{"formula": "amorphous Hf44Ta32Ba24 oxide", "xc": "ML-r2SCAN", "remark": "a learned potential made the glass", "ε_s": 16.3}
{"formula": "a-Ge0.44Si0.12Se0.44", "xc": "ML-r2SCAN", "remark": "a learned potential made the glass", "ε_s": 16.4}
{"formula": "amorphous Al47W46H7 at 2.165 g/cm³", "xc": "ML-r2SCAN", "remark": "a learned potential made the glass", "ε_s": 16.5}
{"formula": "amorphous Ge31As55S14", "xc": "ML-r2SCAN", "remark": "a learned potential made the glass", "ε_s": 18.3}
{"formula": "a-(ZrO2)0.706(Al2O3)0.124(Lu2O3)0.053(TiO2)0.118", "xc": "ML-r2SCAN", "remark": "a learned potential made the glass", "ε_s": 20.0}
{"formula": "amorphous In50P36Si14 oxide", "xc": "ML-r2SCAN", "remark": "a learned potential made the glass", "ε_s": 9.2}
{"formula": "a-Si-N-B (13 at.% N and 8 at.% B, balance Si, density 2.603 g/cm³)", "xc": "ML-r2SCAN", "remark": "a learned potential made the glass", "ε_s": 19.0}
{"formula": "a-In0.6W0.4Ox", "xc": "ML-r2SCAN", "remark": "a learned potential made the glass", "ε_s": 14.1}